A fitted model's guesses for materials that may not exist (not simulated directly)

Calculations on ZrAg₂Zn (F4̄3m, #216) with ML-r2SCAN meta-GGA yield a volume of 17.7 A^3/atom.